Estimates from a network trained on simulations for real and hypothetical materials (not simulated directly):

We ran ML-r2SCAN meta-GGA on the a-ZrO2–crystalline Hf3V interface (remark: a learned potential made the glass; this method failed a lab check) and found that its effective work function (EWF) is 3.59 eV.

We ran ML-r2SCAN meta-GGA on the a-HfO2–largely disordered CrNb interface (remark: a learned potential made the glass; this method failed a lab check) and found that its effective work function (EWF) is 3.76 eV.

When Mn on amorphous Al2O3 with 2 O/nm² between them is calculated with ML-r2SCAN meta-GGA (remark: a learned potential made the glass; this method failed a lab check), the effective work function (EWF) is 4.42 eV.

We ran ML-r2SCAN meta-GGA on the a-HfO2–largely disordered LuNb interface (remark: a learned potential made the glass; this method failed a lab check) and found that its effective work function (EWF) is 3.42 eV.

We ran ML-r2SCAN meta-GGA on the a-SiO2–crystalline NbC interface (remark: a learned potential made the glass; this method failed a lab check) and found that its effective work function (EWF) is 4.05 eV.

We ran ML-r2SCAN meta-GGA on the a-ZrO2–crystalline ScNbN2 interface (remark: a learned potential made the glass; this method failed a lab check) and found that its effective work function (EWF) is 3.59 eV.

When the a-ZrO2–Al3Pt interface is calculated with ML-r2SCAN meta-GGA (remark: a learned potential made the glass; this method failed a lab check), the effective work function (EWF) is 3.64 eV.

When the a-HfO2–Ba3Sc interface is calculated with ML-r2SCAN meta-GGA (remark: a learned potential made the glass; this method failed a lab check), the effective work function (EWF) is 3.25 eV.